{"formula": "Zr6Mn3Ni13Si7", "sg": "P2/m, monoclinic", "xc": "ML-r2SCAN meta-GGA", "bulk modulus K [GPa]": 176}